{"compound": "Sr₀.₅Ba₀.₅ZrO₃/Ca₀.₅Sr₀.₅ZrO₃ interface grown on Ba₀.₅Sr₀.₅HfO₃(001)", "method": "an ML model of a dielectric-dependent hybrid+SOC", "remark": "this method failed a lab check", "conduction-band offset (Sr₀.₅Ca₀.₅ZrO₃ minus Ba₀.₅Sr₀.₅ZrO₃) [eV]": 0.35}
{"compound": "Ag3Cu8IO6", "space_group": "P-1", "system": "(113) surface", "method": "ML-r2SCAN+U", "surface energy per unit area [J m⁻²]": 0.48}
{"compound": "MoIr3 on BAs(001)", "method": "ML-r2SCAN with HSE06 band edges", "remark": "this method failed a lab check", "barrier height ΦBn [eV]": 1.30}
{"compound": "Al₆CuNi₄RuAu₄", "space_group": "P-3m1", "method": "ML-r2SCAN, quasi-harmonic to first order", "αV/3 at 300 K (r2SCAN) [ppm/°C]": 13.3}
{"compound": "In₂IrO₆(110)", "space_group": "P4₂/mnm", "system": "from the bulk band edges", "method": "ML-HSE", "E_vac − E_VBM [eV]": 7.60}
{"compound": "amorphous Si₁₈As₂₅S₅₇ (at.%)", "method": "ML-r2SCAN+D3", "remark": "a learned potential made the glass", "E_form [eV/atom]": -0.33}
{"compound": "Si(110)–Hf₅Si₃ interface, with segregated Pt", "method": "ML-r2SCAN with HSE06 band edges", "remark": "this method failed a lab check", "barrier height ΦBn [eV]": 0.55}
{"compound": "RuAs₃O₇", "space_group": "C222₁", "method": "ML-HSE", "estimated band gap Eg [eV]": 0.39}
{"compound": "Im-3m Fe(110) on P-6m2 InSe(0001)", "method": "ML-r2SCAN+rVV10 with HSE06 band edges", "remark": "this method failed a lab check", "barrier height ΦBn [eV]": 0.41}
{"compound": "Mn₄NiZnN₂", "space_group": "P-6m2", "method": "ML-r²SCAN", "bulk elastic modulus [GPa]": 137}
{"compound": "LaLuO₃/CaHfO₃ interface grown on GdScO₃(001)", "method": "an ML model of a dielectric-dependent hybrid+SOC", "remark": "this method failed a lab check", "valence-band offset (LaLuO₃ minus CaHfO₃) [eV]": 0.93}
{"compound": "cubic Tm₂O₃(110)/α-CdP₂(100) heterointerface", "method": "ML-r2SCAN+rVV10 with HSE06 band edges", "remark": "4f levels left out", "valence-band offset (Tm₂O₃ minus CdP₂) [eV]": -2.33}
{"compound": "Y₅Ru₂Te₂(100)", "space_group": "Cmce", "method": "ML-r²SCAN", "surface energy per unit area [J m⁻²]": 0.41}
{"compound": "amorphous Sc47P22Zr20Li11 oxide", "method": "ML-r2SCAN+rVV10", "remark": "a learned potential made the glass", "E_form [eV/atom]": -3.38}
{"compound": "amorphous Ti53H47 at 1.643 g/cm³", "method": "ML-r2SCAN+rVV10", "remark": "a learned potential made the glass", "E_form [eV/atom]": -0.36}
{"compound": "Ca₃YMg₂Co₃Ni₁₅(10-11)", "space_group": "P-6m2", "method": "ML-GGA-PBEsol", "WF [eV]": 3.64}